Machine-learning estimates, not calculations

1. Pnnm CuSe2(010) on Pm-3m BaSnO3(110): estimated r2SCAN+rVV10 (remark: this method failed a lab check: work of separation) ideal work of separation 0.65 J/m²
2. TiN(001) on top of NbO(110): estimated r2SCAN+rVV10 (remark: this method has passed no lab check, and failed one on pairs that react) ideal work of separation 2.41 J/m²
3. R-3m LiPb(10-11) on Fm-3m SrF2(111): estimated r2SCAN+rVV10 (remark: this method failed a lab check: work of separation) ideal work of separation 0.72 J/m²
4. P42/mnm TaO2(110) on Fm-3m Rb2O(110): estimated r2SCAN+rVV10 (remark: this method failed a lab check: work of separation) ideal work of separation 1.48 J/m²
5. P6$_4$22 TaSi$_2$(10$\bar{1}$0) grown on Fm$\bar{3}$m ZrC(100): estimated r2SCAN+rVV10 ideal work of separation 2.81 J/m²
6. Pn$\bar{3}$m SiC$_2$N$_4$(110) grown on I$\bar{4}$2d AgAlTe$_2$(101): estimated r2SCAN+rVV10 ideal work of separation 0.54 J/m²
7. YOF (0001) (R3̄m) deposited on PrCuS₂ (001) (P2₁/c): estimated r2SCAN+rVV10 ideal work of separation 0.45 J/m²
8. Fm$\bar{3}$m DyH$_2$(111) grown on F$\bar{4}$3m YNiBi(110): estimated r2SCAN+rVV10 (remark: this method failed a lab check: work of separation) ideal work of separation 1.53 J/m²